Machine-learning estimates, not calculations

ML-r2SCAN+rVV10 gives the AgMg(110)/Al₂O₃(01−12) (corundum structure) interface (remark: this method failed a lab check: a work of adhesion's change between two substrates) a work of separation W_sep of 1.19 J/m2.
ML-r2SCAN+rVV10 predicts that a WC-type MoP(10-11)/β′-NbRu(110) junction has a work of separation W_sep of 4.41 J/m2.
ML-r2SCAN+rVV10 gives a delafossite PtCoO₂(0001)/D03 Fe₃Si(111) junction a work of separation W_sep of 5.67 J/m2.
ML-r2SCAN+rVV10 gives a fcc Au(100)/cubic Pd₁₃Te₃(100) junction a work of separation W_sep of 2.53 J/m2.
ML-r2SCAN+rVV10 gives a monoclinic Ba₃P₁₄(010)/orthorhombic MgGeN₂(100) junction a work of separation W_sep of 1.03 J/m2.
ML-r2SCAN+rVV10 gives a fcc Ag(100)/hexagonal TaB₂(10-11) junction a work of separation W_sep of 2.17 J/m2.
ML-r2SCAN+rVV10 predicts that Cmcm ScGe(010) on Cc Ga2Se3(010) (remark: this method failed a lab check: work of separation) has a work of separation W_sep of 1.43 J/m2.
ML-r2SCAN+rVV10 gives an anti-Ruddlesden-Popper Ca₄P₂O(001)/cubic SnTe(100) junction a work of separation W_sep of 1.03 J/m2.
ML-r2SCAN+rVV10 gives the Nb(110)/B-terminated ScB₂(0001) (aluminium diboride structure) interface (remark: this method has passed no lab check, and failed one on pairs that react) a work of separation W_sep of 7.16 J/m2.
ML-r2SCAN+rVV10 predicts that a rock-salt ErAs(100)/rhombohedral RbErS₂(0001) junction (remark: this method failed a lab check: work of separation) has a work of separation W_sep of 0.22 J/m2.
ML-r2SCAN+rVV10 predicts that a fcc Au(110)/monoclinic MgWO₄(010) junction (remark: this method failed a lab check: work of separation) has a work of separation W_sep of 0.55 J/m2.
ML-r2SCAN+rVV10 predicts that P63/mmc Ti(10-11) on P63mc BeO(10-10) (remark: this method failed a lab check: work of separation) has a work of separation W_sep of 1.62 J/m2.
ML-r2SCAN+rVV10 gives a cubic TiN(100)/cubic ScPd₃(100) junction a work of separation W_sep of 2.17 J/m2.
ML-r2SCAN+rVV10 gives Sr(111) on IrO2(101) (rutile structure) (remark: this method has passed no lab check, and failed one on pairs that react) a work of separation W_sep of 3.16 J/m2.
ML-r2SCAN+rVV10 predicts that P4/mmm MnIr(110) on P21/m Pt6Si5(001) has a work of separation W_sep of 3.96 J/m2.
ML-r2SCAN+rVV10 gives a tetragonal MoSi₂(001)/tetragonal NbPd₃(112) junction a work of separation W_sep of 3.87 J/m2.
ML-r2SCAN+rVV10 gives a perovskite PrScO₃(100)/orthorhombic NiFe₂O₄(100) [spinel (110)] junction a work of separation W_sep of 2.72 J/m2.
ML-r2SCAN+rVV10 predicts that a cubic PtSn₂(110)/rhombohedral Ni₃C(01-12) junction has a work of separation W_sep of 2.93 J/m2.
ML-r2SCAN+rVV10 predicts that an orthorhombic W₂C(010)/cubic MgAu(111) junction has a work of separation W_sep of 2.98 J/m2.
ML-r2SCAN+rVV10 predicts that P-3m1 PdTe2(0001) on I4/mcm Nb5Si3(110) has a work of separation W_sep of 2.7 J/m2.
ML-r2SCAN+rVV10 gives the Be(0001)/ZrSiO₄(101) (zircon structure) interface (remark: this method failed a lab check: a work of adhesion's change between two substrates) a work of separation W_sep of 1.19 J/m2.
ML-r2SCAN+rVV10 predicts that a hexagonal Ti₂AlC(0001)/tetragonal Hf₃Ge₂(111) junction has a work of separation W_sep of 3.58 J/m2.
ML-r2SCAN+rVV10 predicts that a cubic Ir(111)/hexagonal NaO(0001) junction (remark: this method failed a lab check: work of separation) has a work of separation W_sep of 1.03 J/m2.
ML-r2SCAN+rVV10 gives a tetragonal CuAl₂(101)/hexagonal WSe₂(0001) junction (remark: this method failed a lab check: work of separation) a work of separation W_sep of 0.37 J/m2.